Approximate values from a learned model for materials that may not exist (not calculations)

When Mg6Ir2O9 [No. 154] is calculated with ML-r2SCAN, the static dielectric constant is 11.2.
We ran ML-r2SCAN on Ag3SBr (silver sulfide bromide) [No. 63] and found that its static dielectric constant is 13.7.
We ran ML-r2SCAN on Ca6Gd2Zr2Sn3O19 [P21/c] and found that its static dielectric constant is 23.9.
When AgHg3SbO6 [R-3c] is calculated with ML-r2SCAN and HSE06, the static dielectric constant is 10.5.
We ran ML-r2SCAN+U, with HSE06's ε∞ on Li12Fe16SiO32 [No. 215] and found that its static dielectric constant is 14.1.
We ran ML-r2SCAN and r2SCAN+rVV10 on SbSCl (antimony sulfochloride) [No. 62] and found that its static dielectric constant is 59.0.
When Sr3Ag5Ge2Bi3F24 [No. 102] is calculated with ML-r2SCAN, the static dielectric constant is 12.4.
We ran ML-r2SCAN on La2S3 (lanthanum sulfide) [No. 12] and found that its static dielectric constant is 19.5.
We ran ML-r2SCAN+U and HSE06 on TiTe2Se4 [No. 135] and found that its static dielectric constant is 28.2.
We ran ML-PBEsol+U on ordered Mg0.6Zn0.4O [No. 12] and found that its static dielectric constant is 14.9.
We ran ML-r2SCAN+rVV10 and PBEsol on MgTbAgSe3 [Cmcm] and found that its static dielectric constant is 20.5.
We ran ML-r2SCAN on SrMgPF [No. 129] and found that its static dielectric constant is 12.6.